A fitted model's guesses for materials that may not exist:

compound	space group	case	method	remark	result
Cu2Ni3Ba	P6/mmm, hexagonal	-	ML-hybrid DFT (HSE06)	-	predicted band gap Eg 0.00 eV
Rb3(C12F12)I	R-3m	-	ML-DFT (r2SCAN)	-	static dielectric constant κ 4.08
Pd(001) on NbC(001) (rock salt structure)	-	-	ML-r²SCAN+rVV10	this method failed a lab check	ideal work of separation (W_sep) 3.24 J/m2
ScIn6FeTe9S3	Cm	-	ML-r²SCAN+rVV10	-	enthalpy of formation -0.54 eV atom⁻¹
c-BN(001) with a PtSi overlayer	-	-	ML-r²SCAN with HSE06 band edges	this method failed a lab check	n-type barrier height 3.06 eV
Mo(110)/Sb2Te3 monolayer	-	-	ML-r²SCAN+rVV10 with HSE06 band edges	this method failed a lab check	n-type barrier height -0.27 eV
Sn6Hf6Ge12SO47	P3m1, trigonal	-	ML-DFT (r2SCAN)	-	K0 208 GPa
VK3Te4	P41212, tetragonal	K–V antisite pair, charge: 0	ML-r²SCAN+rVV10	-	site-exchange energy for two neighboring atoms 2.62 eV
PtP2(100)/MgF2(101) stack	-	-	ML-r²SCAN+rVV10 with HSE06 band edges	-	valence-band offset (PtP2 minus MgF2) 4.82 eV
hexagonal InDyO3	-	-	ML-r²SCAN, with HSE06's ε∞	-	static dielectric constant κ 12.3
Al5Ba	R3m, rhombohedral	-	ML-DFT (r2SCAN)	-	enthalpy of formation -0.15 eV atom⁻¹
W7Al8CuO32	C2, monoclinic	(11-1)-oriented surface	ML-r²SCAN+U	-	surface energy 1.23 J/m2
Zr2SrBaO6	Cmmm, orthorhombic	-	ML-DFT (r2SCAN)	-	hole effective mass 2.10 m_e
YPt3(111) deposited on InTaO4(010)	-	-	ML-r²SCAN+rVV10	this method failed a lab check	separation work 1.92 J/m2
Sn4Zn3BaO12	Im-3, cubic	Sn-site vacancy	ML-DD-RSH-CAM	further charges may be stable	trap level Et − Ev (0/+1) 2.23 eV
amorphous B12Ni81W7 (mass density 2.801 g cm⁻³)	-	-	ML-r²SCAN+rVV10	a learned potential made the glass	Young's modulus (Y) 223 GPa
Ni3HgSb6As	P-43m	-	ML-DFT (r2SCAN)	-	predicted band gap Eg 0.00 eV
Al0.375In0.625As/AlSb heterostructure, (110) orientation, at the in-plane lattice constant of AlAs0.5Sb0.5	-	-	ML-HSE06+SOC	this method failed a lab check	conduction-band offset (AlSb minus In0.625Al0.375As) 0.47 eV
Al2Ag6Y	P4/mmm, tetragonal	(102)-oriented surface	ML-DFT (r2SCAN)	-	work function φ 4.16 eV
Cd9Cu3SnGeRuO18	R3m	(10-11) surface, from the bulk band edges	ML-hybrid DFT (HSE06)	-	valence band maximum below the vacuum level 5.54 eV
face-centered cubic Au	-	Mn in dilute solid solution	ML-DFT (r2SCAN)	-	enthalpy of solution from the pure element -0.88 eV
amorphous Sr81Al11Te8 oxide	-	-	ML-DFT (r2SCAN)	a learned potential made the glass	static dielectric constant ε0 13.5
TiZn2 on Ge(111)	-	-	ML-r²SCAN with HSE06 band edges	this method failed a lab check	n-type barrier height 0.49 eV
CuYF5	C2/c, monoclinic	-	ML-DFT (r2SCAN)	-	high-frequency dielectric constant ε∞ (r2SCAN) 2.40